Rough figures, taken from calculations and perturbed at random

Compound  Symmetry  System  Method  Remark  Result
fluorite-type CaF2  -  diffusion of interstitial beryllium, q=+2  approximate HSE06  -  3D migration barrier 1.21 eV
cubic Y2O3  Ia-3  hafnium dopant on an yttrium site paired with the oxygen vacancy  approximate HSE06  -  double acceptor level (−/2−) above Ev 6.09 eV
wurtzite AlN  P6_3mc  yttrium dopant on an aluminum site paired with the hydrogen interstitial  approximate HSE06  -  binding energy (positive if bound) for Y_Al^0 + H_i^+ ⇌ (Y_Al-H_i)^+ 1.07 eV
diamond-cubic Ge  Fd-3m  C on Ge's site next to interstitial F  approximate HSE06  -  binding energy (positive if bound) for C_Ge^0 + F_i^- ⇌ (C_Ge-F_i)^- 0.22 eV
m-HfO2  -  calcium dopant on a hafnium site paired with the lithium interstitial  approximate HSE06  at or just beyond a band edge in HSE06  double acceptor level (−/2−) below Ec 0.23 eV
α-quartz SiO2  -  vacancy-mediated sulfur diffusion on the oxygen sublattice, q=0  approximate r²SCAN  At the highest saddle the closed shell isn't the lowest electronic state  migration barrier height along [0 0 1] 4.62 eV
beta-Ga2O3  C2/m  iron dopant on a gallium site paired with a sulfur dopant on an oxygen site  approximate HSE06  Fe_Ga–S_O(+6) may not be converged; the host may rearrange around Fe_Ga–S_O(+6); S_O(+4) may not be converged; the host may rearrange around S_O(+4)  binding energy (positive if bound) for Fe_Ga^+ + S_O^4+ + h⁺ ⇌ (Fe_Ga-S_O)^6+ 0.44 eV
zinc-blende GaAs  -  silicon dopant on an arsenic site paired with the arsenic vacancy  approximate HSE06  -  transition level (2+/0) above Ev -0.15 eV
diamond cubic Si  Fd-3m  N on Si's site next to Zn on Si's site  approximate HSE06  -  binding energy (positive if bound) for N_Si^+ + Zn_Si^- ⇌ (N_Si-Zn_Si)^0 1.91 eV
zincite (ZnO)  -  silver dopant on a zinc site paired with the zinc vacancy  approximate HSE06  -  binding energy (positive if bound) for Ag_Zn^0 + V_Zn^2- ⇌ (Ag_Zn-V_Zn)^2- 1.06 eV
zinc-blende InP  F-43m  carbon dopant on a phosphorus site paired with a cadmium dopant on an indium site  approximate HSE06  C_P–Cd_In can rearrange into a lower defect  binding energy (positive if bound) for C_P^- + Cd_In^- + h⁺ ⇌ (C_P-Cd_In)^- 0.03 eV
rhombohedral LaAlO3  -  hafnium dopant on an aluminum site paired with a strontium dopant on a lanthanum site  approximate HSE06  -  binding energy (positive if bound) for Fermi energy at the conduction band edge 0.63 eV
HfSiO4  I41/amd  Ti on Hf's site next to a vacancy of Hf  approximate HSE06  the host may rearrange around Ti_Hf–v_Hf(+2); the host may rearrange around Ti_Hf–v_Hf(+1)  double donor level (2+/+) above Ev 1.08 eV
4H-SiC  -  arsenic dopant on a silicon site paired with a fluorine dopant on a carbon site  approximate HSE06  -  binding energy (positive if bound) for As_Si^+ + F_C^0 ⇌ (As_Si-F_C)^+ 2.14 eV
cubic Sc2O3  Ia-3  hydrogen interstitial  approximate HSE06  -  transition level (+/−) below Ec 1.91 eV
orthorhombic YF3  -  diffusion of interstitial beryllium, q=+2  approximate r²SCAN  -  migration barrier height along [0 1 0] 0.91 eV